{"formula": "Hf2Rh21Pd6", "sg": "P-62c, No. 190", "xc": "ML-r2SCAN, quasi-harmonic to first order", "mean linear thermal expansion coefficient at 300 K from r2SCAN [10⁻⁶/K]": 9.3}
{"formula": "amorphous In42Zr21Ga19W18 oxide", "xc": "ML-r2SCAN with HSE06's shift", "remark": "a learned potential made the glass; this method failed a lab check", "estimated Tauc band gap [eV]": 3.88}
{"formula": "Y16Al15CrO48", "sg": "P-1, No. 2", "xc": "ML-DD-RSH-CAM with spin-orbit coupling", "estimated Eg [eV]": 6.95}
{"formula": "Na2Sn2Ag3Ge", "sg": "C2", "xc": "ML-r2SCAN", "remark": "without LO-TO splitting", "highest optical phonon frequency at Γ [cm-1]": 203}
{"formula": "CaY2ZrO6", "sg": "R3, No. 146", "case": "Na replacing Ca (NaCa), in the growth that favours it most", "xc": "ML-r2SCAN with HSE06 band edges", "remark": "further charges may be stable", "ΔHf (EF = E_VBM + Eg/2) [eV]": -0.43}
{"formula": "Ir2P on a GaAs(110) substrate", "xc": "ML-r2SCAN with HSE06 band edges", "remark": "this method failed a lab check", "Ec − EF at the interface [eV]": 0.58}
{"formula": "Cs4BeAlGe4O12Cl", "sg": "I-4", "xc": "ML-r2SCAN", "effective mass of electrons [mₑ]": 0.46}
{"formula": "YFe2GePb", "sg": "Cmcm", "case": "(112) surface", "xc": "ML-r2SCAN", "CO adsorption energy (r2SCAN) [eV]": -2.11}
{"formula": "PdSb (palladium antimonide)", "sg": "P63/mmc, No. 194", "xc": "ML-PBEsol with spin–orbit coupling", "electrical resistivity at 300 K [uOhm cm]": 14.9}
{"formula": "HfMoCP", "sg": "Pnnm, No. 58", "xc": "ML-PBEsol", "incompressibility [GPa]": 232}
{"formula": "K3SeCl7", "sg": "Cm", "xc": "ML-r2SCAN+rVV10", "effective mass of holes [mₑ]": 5.7}
{"formula": "MnBa", "sg": "Pmmn, No. 59", "case": "(021) slab", "xc": "ML-r2SCAN", "WF [eV]": 2.31}
{"formula": "RbDyS2(11-20) [R-3m]/TaIrTe4(001) [Pmn21]", "xc": "ML-r2SCAN+rVV10", "remark": "this method failed a lab check", "work of separation [J m-2]": 0.32}
{"formula": "junction between Cd0.6875Hg0.3125S and Cd0.0625Mg0.9375S0.75Te0.25 (substrate: InP(001))", "xc": "ML-HSE06 with spin–orbit coupling", "remark": "this method failed a lab check", "CBO (Cd0.0625Mg0.9375S0.75Te0.25 relative to Hg0.3125Cd0.6875S) [eV]": 1.63}
{"formula": "PtS2(0001) [P-3m1]/Zr3GeO8(001) [I-42m]", "xc": "ML-r2SCAN+rVV10", "remark": "this method failed a lab check", "work of separation [J m-2]": 0.38}
{"formula": "Th2N2Te", "sg": "P-3m1, No. 164", "xc": "ML-r2SCAN+rVV10", "κL (avg., isotopically pure, 300 K, r2SCAN-BTE) [W/(m K)]": 14.4}
{"formula": "Gd2BiO2(101) [I4/mmm] deposited on ZnSnSb2(101) [I-42d]", "xc": "ML-r2SCAN+rVV10 with HSE06 band edges", "remark": "this method failed a lab check; 4f levels left out", "Ec − EF at the interface [eV]": 0.39}
{"formula": "La(111) on Sc2Si2O7(110) (thortveitite structure)", "xc": "ML-r2SCAN+rVV10", "remark": "this method failed a lab check", "work of separation [J m-2]": 1.29}
{"formula": "ordered Cs0.5K0.5MnRhCl6", "sg": "Pmma, No. 51", "xc": "ML-r2SCAN+U and HSE06", "static k value": 6.8}
{"formula": "BiInTeO6", "sg": "P-31c", "xc": "ML-r2SCAN", "incompressibility [GPa]": 138}
{"formula": "Pr21AlCo5Si9", "sg": "P-6m2, No. 187", "case": "(10-11) slab", "xc": "ML-r2SCAN", "surface energy σ [J m-2]": 1.01}
{"formula": "glassy Ni–As–Se (29 at.% Ni, 19 at.% As and 52 at.% Se)", "xc": "ML-r2SCAN+rVV10", "remark": "a learned potential made the glass", "Young's modulus E [GPa]": 27.7}
{"formula": "LaSbO2Se", "sg": "Cmcm", "case": "La migration by the vacancy mechanism, charge: 3, path: the easiest", "xc": "ML-r2SCAN on a learned potential's paths", "diffusion energy barrier [eV]": 2.64}
{"formula": "ScGd4S5", "sg": "Immm, No. 71", "xc": "ML-r2SCAN", "estimated Eg [eV]": 0.00}
{"formula": "Rb13Ag2P5", "sg": "Cmcm, No. 63", "case": "(130) slab", "xc": "ML-r2SCAN", "IP [eV]": 1.67}
{"formula": "Os(0001) deposited on wolframite-structured ZnWO4(010)", "xc": "ML-r2SCAN+rVV10 with HSE06 band edges", "Ec − EF at the interface [eV]": 0.61}
{"formula": "Re3Fe on amorphous Al2O3 with 4.5 O/nm² between them", "xc": "ML-r2SCAN", "remark": "a learned potential made the glass", "unrelaxed work of separation [J m-2]": 1.85}
{"formula": "glassy ZrLaHfOx (Zr:La:Hf = 59:26:15)", "xc": "ML-r2SCAN with HSE06's shift", "remark": "a learned potential made the glass; this method failed a lab check", "estimated Tauc band gap [eV]": 5.21}
{"formula": "interface between largely disordered Ru3Sr and a-Al2O3, with 2 O/nm² at the interface", "xc": "ML-r2SCAN", "remark": "a learned potential made the glass", "unrelaxed work of separation [J m-2]": 2.88}
{"formula": "glassy SiTaScOx (Si:Ta:Sc = 68:26:6)", "xc": "ML-r2SCAN", "remark": "a learned potential made the glass", "energy of formation per atom [eV/atom]": -2.96}
{"formula": "glassy ZnHfOx (Zn:Hf = 55:45)", "xc": "ML-r2SCAN+rVV10", "remark": "a learned potential made the glass", "ΔE_form [eV/atom]": -2.73}
{"formula": "melt-quenched amorphous Fe–Zn–Ga (74 at.% Fe, 23 at.% Zn and 3 at.% Ga)", "xc": "ML-r2SCAN", "remark": "a learned potential made the glass", "ΔE_form [eV/atom]": 0.11}